Estimates for ideal, clean interfaces

With ML-r2SCAN+rVV10, we obtain for P63/mmc Nb4AlC3(0001) on R-3m KYS2(0001) (remark: this method failed a lab check: work of separation) a work of separation of 0.32 J/m². With ML-r2SCAN+rVV10, we obtain for ZrW2(100) (Fd-3m) deposited on Ta3N5(110) (Cmcm) (remark: this method failed a lab check: work of separation) a work of separation of 3.51 J/m². With ML-r2SCAN+rVV10, we obtain for SrSe(100) (Fm-3m) deposited on NaI(100) (Fm-3m) a work of separation of 0.62 J/m². Calculations on HfN(100) (Fm-3m) deposited on Mo2GaC(10-10) (P6_3/mmc) with ML-r2SCAN+rVV10 yield a work of separation of 3.14 J/m². Calculations on Cmcm CaTi2O4(001) on Pnma SrZnO2(001) with ML-r2SCAN+rVV10 (remark: this method failed a lab check: work of separation) yield a work of separation of 1.45 J/m². With ML-r2SCAN+rVV10, we obtain for Sb(0001) (R-3m) deposited on BaSe3(101) (P-42_1m) (remark: this method failed a lab check: work of separation) a work of separation of 0.37 J/m². Calculations on AlP(100) (F-43m) deposited on SrSb2O6(10-12) (P-31m) with ML-r2SCAN+rVV10 yield a work of separation of 2.64 J/m². With ML-r2SCAN+rVV10, we obtain for Zr(10-10) (P6_3/mmc) deposited on Fe2B(001) (I4/mcm) a work of separation of 4.24 J/m². With ML-r2SCAN+rVV10, we obtain for AlF3(10-11) (R-3c) deposited on BaNiF6(11-20) (R-3m) a work of separation of 0.8 J/m². Calculations on PtGe(001) (Pnma) deposited on Pt2Ge3(100) (Pnma) with ML-r2SCAN+rVV10 yield a work of separation of 2.63 J/m². Calculations on Pm-3m LaPb3(100) on Cmcm BaPd(010) with ML-r2SCAN+rVV10 yield a work of separation of 1.1 J/m². Calculations on Pa-3 PdAs2(100) on Pnnm In4Se3(010) with ML-r2SCAN+rVV10 (remark: this method failed a lab check: work of separation) yield a work of separation of 0.51 J/m².